Values estimated by a neural network for known or invented materials:

scheelite-type CaWO4 (112) with a Pd (001) overlayer by ML-r²SCAN+rVV10 with HSE06 band edges -> electron barrier height 1.91 eV
orthorhombic perovskite-type LaInO3 (010) with a Zn (0001) overlayer by ML-r²SCAN+rVV10 with HSE06 band edges -> electron barrier height 1.53 eV
ilmenite-type MgTiO3 (0001) with an Au (001) overlayer by ML-r²SCAN+rVV10 with HSE06 band edges -> electron barrier height 3.06 eV
Sn(100) on Li2O(111) (antifluorite structure) by ML-r²SCAN+rVV10 with HSE06 band edges -> electron barrier height 5.09 eV
rhombohedral perovskite-type LaAlO3 (10−10) with an Ir (001) overlayer by ML-r²SCAN+rVV10 with HSE06 band edges -> electron barrier height 2.57 eV
In2O3 (110) (bixbyite type) with a W (110) overlayer by ML-r²SCAN+rVV10 with HSE06 band edges -> electron barrier height -0.57 eV
wurtzite-type ZnO (11−20) with a Pt (001) overlayer by ML-r²SCAN+rVV10 with HSE06 band edges -> electron barrier height 0.57 eV
W(110) on InTaO4(−111) (wolframite structure) by ML-r²SCAN+rVV10 with HSE06 band edges -> electron barrier height 1.62 eV
bixbyite-type Y2O3 (110) with an Ir (111) overlayer by ML-r²SCAN+rVV10 with HSE06 band edges -> electron barrier height 2.86 eV
Ca-terminated orthorhombic perovskite-type CaZrO3 (010) with a Pt (001) overlayer by ML-r²SCAN+rVV10 with HSE06 band edges -> electron barrier height 2.54 eV
fluorite-type SrF2 (111) with a Li (110) overlayer by ML-r²SCAN+rVV10 with HSE06 band edges -> electron barrier height 1.49 eV
rutile-type ZnF2 (110) with a W (110) overlayer by ML-r²SCAN+rVV10 with HSE06 band edges -> electron barrier height 1.65 eV
rutile-type SnO2 (101) with a Ga (010) overlayer by ML-r²SCAN+rVV10 with HSE06 band edges -> electron barrier height -0.28 eV
Ti-terminated orthorhombic perovskite-type CaTiO3 (010) with a Ru (0001) overlayer by ML-r²SCAN+rVV10 with HSE06 band edges -> electron barrier height 0.59 eV
Cu(001) on Si3N4(10−10) (α-silicon nitride structure) by ML-r²SCAN+rVV10 with HSE06 band edges -> electron barrier height 4.03 eV
fluorite-type CdF2 (111) with an In (101) overlayer by ML-r²SCAN+rVV10 with HSE06 band edges -> electron barrier height 0.13 eV